{"formula": "CoAl (110) bonded to TeO2 (101)", "xc": "ML-r²SCAN+rVV10 with HSE06 band edges", "electron barrier [eV]": 1.71}
{"formula": "Zn (0001) bonded to LiF (001)", "xc": "ML-r²SCAN+rVV10 with HSE06 band edges", "electron barrier [eV]": 5.94}
{"formula": "Al (001) bonded to NaTaO3 (010)", "xc": "ML-r²SCAN+rVV10 with HSE06 band edges", "electron barrier [eV]": 0.05}
{"formula": "Mo (110) bonded to Si2N2O (010)", "xc": "ML-r²SCAN+rVV10 with HSE06 band edges", "electron barrier [eV]": 3.84}
{"formula": "RuAl (110) bonded to LiTaO3 (11−20)", "xc": "ML-r²SCAN+rVV10 with HSE06 band edges", "electron barrier [eV]": 1.49}
{"formula": "Pt3Sn (111) bonded to Si2N2O (010)", "xc": "ML-r²SCAN+rVV10 with HSE06 band edges", "electron barrier [eV]": 4.72}
{"formula": "Ta (110) bonded to Hf-terminated SrHfO3 (010)", "xc": "ML-r²SCAN+rVV10 with HSE06 band edges", "electron barrier [eV]": 1.84}
{"formula": "Ga (010) bonded to Ti-terminated PbTiO3 (100)", "xc": "ML-r²SCAN+rVV10 with HSE06 band edges", "electron barrier [eV]": 0.82}
{"formula": "Re (0001) bonded to NaF (110)", "xc": "ML-r²SCAN+rVV10 with HSE06 band edges", "electron barrier [eV]": 3.28}
{"formula": "Co(0001) on Y2SiO5(001) (X2 oxyorthosilicate structure)", "xc": "ML-r²SCAN+rVV10 with HSE06 band edges", "electron barrier [eV]": 3.24}
{"formula": "Ni(001) on SiC(11−20) (4H structure)", "xc": "ML-r²SCAN+rVV10 with HSE06 band edges", "electron barrier [eV]": 1.63}
{"formula": "Au (001) bonded to MgTiO3 (0001)", "xc": "ML-r²SCAN+rVV10 with HSE06 band edges", "electron barrier [eV]": 3.06}
{"formula": "Ir (111) bonded to Ta2O5 (110)", "xc": "ML-r²SCAN+rVV10 with HSE06 band edges", "electron barrier [eV]": 2.27}
{"formula": "W (110) bonded to SrMoO4 (112)", "xc": "ML-r²SCAN+rVV10 with HSE06 band edges", "electron barrier [eV]": 0.84}
{"formula": "Co (0001) bonded to ZnAl2O4 (001)", "xc": "ML-r²SCAN+rVV10 with HSE06 band edges", "electron barrier [eV]": 2.65}
{"formula": "TiAl(101) on SnO2(101) (rutile structure)", "xc": "ML-r²SCAN+rVV10 with HSE06 band edges", "electron barrier [eV]": -0.37}